# Output of a DFT surrogate for possibly hypothetical materials

With ML-r2SCAN, we obtain for PdSn4 deposited on β-Ga2O3 (-201) a specific interface energy γi of 1.0 J m⁻².

Calculations on NiSb2 deposited on AlP (001) with ML-r2SCAN yield a specific interface energy γi of 1.0 J m⁻².